Estimated by a model fitted to DFT

estimated r2SCAN+rVV10 run on CuAu(110) [P4/mmm]/Ti₃InN(100) [Pm3̄m] stack finished: interface separation energy = 2.98 J m⁻²
estimated r2SCAN+rVV10 run on Co(0001)/RuO₂(100) (remark: this method has passed no lab check, and failed one on pairs that react) finished: work of interfacial separation per unit area = 3.08 J m⁻²